Values estimated by a neural network for known or invented materials (not simulated directly).

CoGa3(001) [P42/mnm]/gadolinium aluminate (100) [Pnma] stack by ML-r2SCAN+rVV10 (remark: this method failed a lab check) -> interfacial work of separation 1.36 J m-2
silicon(100) [Fd-3m]/yttrium oxyfluoride (0001) [R-3m] stack by ML-r2SCAN+rVV10 (remark: this method failed a lab check) -> interfacial work of separation 0.49 J m-2
Cmcm ZrSi2(021) on Pnma NiSi(111) by ML-r2SCAN+rVV10 (remark: this method failed a lab check) -> interfacial work of separation 3.05 J m-2
boron nitride (0001) [P63/mmc]/scandium chloride (0001) [R-3] stack by ML-r2SCAN+rVV10 (remark: this method failed a lab check) -> interfacial work of separation 0.24 J m-2
tellurium dioxide (101) [P41212]/RbLuO2(0001) [R-3m] stack by ML-r2SCAN+rVV10 (remark: this method failed a lab check) -> interfacial work of separation 0.52 J m-2
NaHoS2(10-14) [R-3m]/barium titanate (100) [P4mm] stack by ML-r2SCAN+rVV10 (remark: this method failed a lab check) -> interfacial work of separation 1.68 J m-2
gallium antimonide (110) [F-43m]/Ba2ZrO4(001) [I4/mmm] stack by ML-r2SCAN+rVV10 (remark: this method failed a lab check) -> interfacial work of separation 0.48 J m-2
P42/nmc ZrO2(101) on Fm-3m Th(111) by ML-r2SCAN+rVV10 (remark: this method failed a lab check) -> interfacial work of separation 2.08 J m-2
Ti4O5(100) [I4/m]/ruthenium ditelluride (100) [Pa-3] stack by ML-r2SCAN+rVV10 (remark: this method failed a lab check) -> interfacial work of separation 1.93 J m-2
Ga2AsP(112) [P-4m2] [zincblende (110)]/lead selenide (100) [Fm-3m] stack by ML-r2SCAN+rVV10 (remark: this method failed a lab check) -> interfacial work of separation 0.44 J m-2
Ca3SnO(110) [Pm-3m]/tin dioxide (100) [P42/mnm] stack, coincidence cell 2 by ML-r2SCAN+rVV10 (remark: this method failed a lab check) -> interfacial work of separation 1.70 J m-2
KGa3(112) [I-4m2]/gallium nitride (11-20) [P63mc] stack by ML-r2SCAN+rVV10 (remark: this method failed a lab check) -> interfacial work of separation 1.31 J m-2
Fm-3m ZrN(100) on P63/mmc WSe2(0001) by ML-r2SCAN+rVV10 (remark: this method failed a lab check) -> interfacial work of separation 0.89 J m-2
copper indium sulfide (110) [I-42d]/BaMg2Bi2(0001) [P-3m1] stack by ML-r2SCAN+rVV10 (remark: this method failed a lab check) -> interfacial work of separation 0.83 J m-2
Pm-3m VIr3(100) on Fd-3m LaMg2(100) by ML-r2SCAN+rVV10 (remark: this method failed a lab check) -> interfacial work of separation 3.93 J m-2
P63/mmc Cd(0001) on Pnma Ca2GeO4(101), fit 2 by ML-r2SCAN+rVV10 (remark: this method failed a lab check) -> interfacial work of separation 0.75 J m-2
P4/nmm LaSF(001) on Pnma SrZnO2(001) by ML-r2SCAN+rVV10 (remark: this method failed a lab check) -> interfacial work of separation 1.32 J m-2
indium monosulfide (010) [Pnnm]/strontium orthovanadate (01-12) [R-3m] stack by ML-r2SCAN+rVV10 (remark: this method failed a lab check) -> interfacial work of separation 0.91 J m-2
Pnma NiGe(011) on Pnma Ni2Ge(100) by ML-r2SCAN+rVV10 (remark: this method failed a lab check) -> interfacial work of separation 2.96 J m-2
Pnnm FeSe2(101) on P-4m2 InGaAs2(001) [zincblende (100)] by ML-r2SCAN+rVV10 (remark: this method failed a lab check) -> interfacial work of separation 0.79 J m-2
Ti2GaN(10-10) [P63/mmc]/aluminum nitride (10-10) [P63mc] stack by ML-r2SCAN+rVV10 (remark: this method failed a lab check) -> interfacial work of separation 1.51 J m-2
sodium bromide (100) [Fm-3m]/copper indium sulfide (101) [I-42d] stack by ML-r2SCAN+rVV10 (remark: this method failed a lab check) -> interfacial work of separation 0.27 J m-2
Mn2Au(001) [I4/mmm]/magnesium(0001) [P63/mmc] stack, coincidence cell 2 by ML-r2SCAN+rVV10 (remark: this method failed a lab check) -> interfacial work of separation 2.37 J m-2
neodymium monoselenide (100) [Fm-3m]/magnesium heptaboride (010) [Imma] stack by ML-r2SCAN+rVV10 (remark: this method failed a lab check) -> interfacial work of separation 1.47 J m-2
F-43m BAs(110) on P-3m1 Co2AlSi2(01-11) by ML-r2SCAN+rVV10 (remark: this method failed a lab check) -> interfacial work of separation 1.86 J m-2
P21/c MoO2(10-1) on Fm-3m Rb2Se(111) by ML-r2SCAN+rVV10 (remark: this method failed a lab check) -> interfacial work of separation 0.43 J m-2
Fd-3m Ti2C(111) on P42/mnm Bi2MgO6(100) by ML-r2SCAN+rVV10 (remark: this method failed a lab check) -> interfacial work of separation 6.73 J m-2
hafnium monosilicide (110) [Pnma]/LaNi2(111) [Fd-3m] stack by ML-r2SCAN+rVV10 (remark: this method failed a lab check) -> interfacial work of separation 2.95 J m-2
gallium oxide (0001) [R-3c]/cadmium chloride (0001) [R-3m] stack by ML-r2SCAN+rVV10 (remark: this method failed a lab check) -> interfacial work of separation 0.32 J m-2
Im-3m V(111) on F-43m NbRuSb(110) by ML-r2SCAN+rVV10 (remark: this method failed a lab check) -> interfacial work of separation 4.09 J m-2
Co2MnSi(111) [Fm-3m]/tin(100) [I41/amd] stack by ML-r2SCAN+rVV10 (remark: this method failed a lab check) -> interfacial work of separation 3.12 J m-2
HfW2(100) [Fd-3m]/lithium chloride (100) [Fm-3m] stack, coincidence cell 2 by ML-r2SCAN+rVV10 (remark: this method failed a lab check) -> interfacial work of separation 0.82 J m-2